## amorphous La0.7Si0.3O1.65 on Ge
ML-r²SCAN with hybrid band edges results
remark: a learned potential made the glass; this method failed a lab check
electron barrier height: 3.24 eV

## Ta<sub>0.7</sub>Hf<sub>0.3</sub>O<sub>2.35</sub> gate dielectric on InGaAs<sub>2</sub>
ML-r²SCAN with hybrid band edges results
remark: a learned potential made the glass; this method failed a lab check
electron barrier height: 2.23 eV

## amorphous Si0.7Ho0.3O1.13N0.48 on 4H-SiC
ML-r²SCAN with hybrid band edges results
remark: a learned potential made the glass; this method failed a lab check; 4f levels left out
electron barrier height: 1.74 eV

## Tm<sub>0.7</sub>Hf<sub>0.3</sub>O<sub>1.65</sub> gate dielectric on 1L WS<sub>2</sub>
ML-r²SCAN with hybrid band edges results
remark: a learned potential made the glass; this method failed a lab check; 4f levels left out
electron barrier height: 2.80 eV

## Hf<sub>0.6</sub>La<sub>0.4</sub>O<sub>1.54</sub>N<sub>0.17</sub> gate dielectric on GaN
ML-r²SCAN with hybrid band edges results
remark: a learned potential made the glass; this method failed a lab check
electron barrier height: 1.67 eV

## amorphous P0.9B0.1O2.4 on 4H-SiC
ML-r²SCAN with hybrid band edges results
remark: a learned potential made the glass; this method failed a lab check
electron barrier height: 4.73 eV

## Hf<sub>0.9</sub>La<sub>0.1</sub>O<sub>1.67</sub>N<sub>0.19</sub> gate dielectric on 1L MoTe<sub>2</sub>
ML-r²SCAN with hybrid band edges results
remark: a learned potential made the glass; this method failed a lab check
electron barrier height: 1.93 eV

## Si<sub>0.7</sub>Mg<sub>0.3</sub>O<sub>1.7</sub> gate dielectric on GaAs
ML-r²SCAN with hybrid band edges results
remark: a learned potential made the glass; this method failed a lab check
electron barrier height: 3.30 eV

## Ti<sub>0.9</sub>Dy<sub>0.1</sub>O<sub>1.95</sub> gate dielectric on GaN
ML-r²SCAN with hybrid band edges results
remark: a learned potential made the glass; this method failed a lab check; 4f levels left out
electron barrier height: 0.65 eV

## HfO<sub>1.71</sub>N<sub>0.19</sub> gate dielectric on 3C-SiC
ML-r²SCAN with hybrid band edges results
remark: a learned potential made the glass; this method failed a lab check
electron barrier height: 2.16 eV

## Ta<sub>0.9</sub>P<sub>0.1</sub>O<sub>2.4</sub> gate dielectric on GaN
ML-r²SCAN with hybrid band edges results
remark: a learned potential made the glass; this method failed a lab check
electron barrier height: 1.36 eV

## Bi<sub>0.8</sub>Y<sub>0.2</sub>O<sub>1.5</sub> gate dielectric on GaN
ML-r²SCAN with hybrid band edges results
remark: a learned potential made the glass; this method failed a lab check
electron barrier height: 0.28 eV